Mg2(BO3)F in Pnma by ML-PBEsol -> static relative permittivity 7
Rb3Mg2US6 in C2/m, no. 12 by ML-r2SCAN and r2SCAN+rVV10 -> static relative permittivity 11
C16H6F4N4 in P21/c by ML-r2SCAN and r2SCAN+rVV10 -> static relative permittivity 4.0
La3ScMn2Te4S4 in P2 by ML-r2SCAN and PBEsol+U -> static relative permittivity 23
LiHfMg2Si3BO12 in P1, no. 1 by ML-HSE06 -> static relative permittivity 8
MgCd2ZnTe4 in I-4, no. 82 by ML-r2SCAN and r2SCAN+rVV10 -> static relative permittivity 10
Al2SnO5 in Cmcm by ML-r2SCAN -> static relative permittivity 12
RbTaO3 in Fd-3m, no. 227 by ML-r2SCAN -> static relative permittivity 66
HgTiN2 in Pna21 by ML-r2SCAN -> static relative permittivity 23
ZnRh2Se4 in Fd-3m, no. 227 by ML-r2SCAN -> static relative permittivity 15
Sc3LuO6 in Ia-3, no. 206 by ML-r2SCAN -> static relative permittivity 16
C4H3Br4O4Rb in P-1, no. 2 by ML-r2SCAN and r2SCAN+rVV10 -> static relative permittivity 4.5
Ti3Ni5Sn2P10O40 in P21 by ML-r2SCAN -> static relative permittivity 9
CaY2ZnN2O2 in Pca21 by ML-r2SCAN -> static relative permittivity 19
MnSnGeO5 in P-1, no. 2 by ML-r2SCAN+U, with HSE06's ε∞ -> static relative permittivity 12
ZnGa2SnAs4 in I-42m, no. 121 by ML-r2SCAN and r2SCAN+rVV10 -> static relative permittivity 15
TlCrH6 in R-3, no. 148 by ML-r2SCAN -> static relative permittivity 12
Cs2KMoO3F3 in R3 by ML-r2SCAN -> static relative permittivity 8
Mo8PdPt7O32 in C2/m, no. 12 by ML-r2SCAN+U, with HSE06's ε∞ -> static relative permittivity 12
Na3TaS4 in I-43m by ML-HSEsol -> static relative permittivity 11
Cs4SnS4 in P-43n, no. 218 by ML-r2SCAN+rVV10 -> static relative permittivity 7
CuMg2GaS4 in I-4, no. 82 by ML-r2SCAN -> static relative permittivity 8
RbOsF6 in R-3m, no. 166 by ML-r2SCAN -> static relative permittivity 5.0
Ba2TiMn4Sn3O14 in C2/c, no. 15 by ML-r2SCAN -> static relative permittivity 21
Sr2BN2Br in R-3m, no. 166 by ML-r2SCAN -> static relative permittivity 7
Na3V5O14 in P31m, no. 157 by ML-r2SCANh -> static relative permittivity 23
Mn3Ga2Si3O12 in C2, no. 5 by ML-r2SCAN+U and HSE06 -> static relative permittivity 12
Ba2Cu2Br2S in P-3, no. 147 by ML-r2SCAN and r2SCAN+rVV10 -> static relative permittivity 11
LiBiGaNbO6 in R3, no. 146 by ML-r2SCAN+U, with HSE06's ε∞ -> static relative permittivity 37
HfZrZnO5 in Pca2_1, no. 29 by ML-r2SCAN+U and HSE06 -> static relative permittivity 19
SrSn2O3 in Cmcm, no. 63 by ML-r2SCAN -> static relative permittivity 11
K3AuH5 in P4/mbm, no. 127 by ML-r2SCAN -> static relative permittivity 9